{"formula": "DyMg2In3", "sg": "P63mc", "xc": "ML-r2SCAN", "reflectance (λ = 450 nm) [%]": 67.7}
{"formula": "Tl3Fe6Bi9Sb4Au2", "sg": "P-42m", "xc": "ML-r2SCAN+rVV10", "interband ε_2 at 1.25 eV": 36.9}
{"formula": "Ca2PaO4Cl", "sg": "Pbcm", "xc": "ML-r2SCAN", "frequency of the most intense IR-active phonon [1/cm]": 416}
{"formula": "Ag2BeSiSe4", "sg": "I-4", "case": "(110) facet, from the bulk band edges", "xc": "ML-r2SCAN", "electron affinity χ [eV]": 4.00}
{"formula": "AgAlO2", "sg": "P321", "xc": "ML-r2SCAN", "longitudinal wave speed c_L [km s⁻¹]": 6.44}
{"formula": "Mn6AgH12Rh6", "sg": "P31c", "xc": "ML-r2SCAN", "predicted E_g (with SOC) [eV]": 0.01}
{"formula": "Sr5Au4Ge", "sg": "P4/mmm", "xc": "ML-r2SCAN", "Drude plasma energy (maximum over directions) [eV]": 5.13}
{"formula": "InScTe3", "sg": "R3m", "xc": "ML-r2SCAN+rVV10 and r2SCAN", "longitudinal piezoelectric d constant maximised over direction [pC/N]": 8.0}